In place of calculations or measurements, all entries below give a machine-learned model's estimate of what the named method would yield. Some random noise has been added.

With the ML-predicted r2SCAN functional, the segregation energy per dopant atom for the NiSi/SiGe(110) heterointerface hosting a single Al interstitial (remark: an idealized interface) works out to -2.2 eV.
ML-predicted HSE06 | Au on Ge's site next to interstitial Fe in zinc-blende SiGe (F-43m, an ordered alloy) | binding energy of the complex (> 0 is attractive) for neutral defects | about 1.6 eV
Using ML-predicted r2SCAN, we find that the segregation energy (minimum dopant energy over interface sites minus its energy within the semiconductor) for the Rh₂Si/Si(111) interface with an interstitial Mo atom (remark: an idealized interface) is -1.97 eV.
For the Rh(111)/rhombohedral perovskite-type LaAlO₃(101̄0) boundary decorated with B at a coverage of 0.38 ML (remark: this method failed a lab check: a work of adhesion's change between two substrates), we find the ML-predicted r2SCAN+rVV10 impurity-modified work of separation to be 1.7 J/m^2.
Within the ML-predicted r2SCAN approximation, the dopant segregation energy (best interface site relative to the semiconductor interior, negative if the interface is preferred) for one N atom in place of a host Si atom at the interface of Si(110) with an overlayer of GdSi₂ (remark: an idealized interface) takes the value -4.2 eV.
Checked the ML-predicted r2SCAN relaxed separation work (lower of the values for leaving the impurity on the film or on the substrate) for a layer of TiN(001) on a substrate of TiSi-terminated Mn5Si3-type Ti₅Si₃(0001) with 6.3e14 atoms/cm² of O sandwiched between them (remark: not checked against measurements) and got 0.8 J/m^2.
Method: ML-predicted HSE06; property: E_bind (neutral defects, energy released on pairing); structure: the Br–Cu complex (Br_Ge–Cu_i) in zinc-blende Si0.5Ge0.5 (chemically ordered alloy); value: 1.5 eV.
Estimated segregation energy (energy change on moving the dopant from inside the semiconductor to its most stable interface site) for Al substituting for Ge where NiSi₂ meets Ge(100) (remark: an idealized interface) (ML-predicted r2SCAN): about -0.2 eV.
With the ML-predicted HSE06 functional, the binding energy Eb (neutral defects, energy released on pairing) for Zn on Zr's site next to interstitial Na in monoclinic ZrO2 (P21/c) works out to 5.3 eV.
The value we adopt for the ML-predicted r2SCAN work of adhesion (energy per area to part the interface into relaxed surfaces, leaving the impurity where the energy is lower) of the K(110)/calcium hexaboride-type YB₆(111) boundary decorated with O at 4.25 monolayer coverage (remark: not checked against measurements) is 1.28 J/m^2.
In the case of Ba on Si's site next to interstitial N in zinc-blende SiGe (F-43m, an ordered alloy), the complex binding energy for neutral defects (> 0 is attractive) from ML-predicted HSE06 is about 1.8 eV.
The relaxed work of separation (cost per unit area of detaching the film, with the impurity on the more favourable face) obtained with ML-predicted r2SCAN for Zn(0001) deposited over an amount of B equivalent to 0.36 ML on ζ-Fe2N-type W₂C(101) (remark: not checked against measurements) is about 1.4 J/m^2.
For Sc on Al's site next to Zn on Al's site in zinc-blende AlAs (F-43m), the binding energy (positive if they attract) (between neutral defects) at the ML-predicted HSE06 level of theory is 0.5 eV.
ML-predicted HSE06 binding energy of the complex for neutral pair from neutral constituents (positive means attraction) for the C–W complex (C$_{O}$–W$_{Ga}$) in beta-Ga$_2$O$_3$: 1.2 eV.
The table lists the ML-predicted r2SCAN dopant segregation energy (positive if the dopant prefers the semiconductor interior to every interface site) for an extra Na atom between lattice sites at the boundary between Si(100) and a film of Sr (remark: an idealized interface) as -0.98 eV.
Modelling the B_Si substitutional defect where Ti₃Cu₄ (relaxed from COD 1525233) meets Si(100) (remark: an idealized interface) with ML-predicted r2SCAN, one finds that the dopant segregation energy is -1.2 eV.
The ML-predicted HSE06 value of the complex binding energy (energy released on pairing) for neutral pair from neutral constituents for the (Ru_i–O_P) defect complex in GaP is 0.9 eV.
The ML-predicted r2SCAN relaxed film-substrate work of separation for the In(101)/TaN(110) (rock salt type) boundary decorated with a sheet density of 7.3e14 C atoms per cm² (remark: not checked against measurements) is about 1.6 J/m^2.
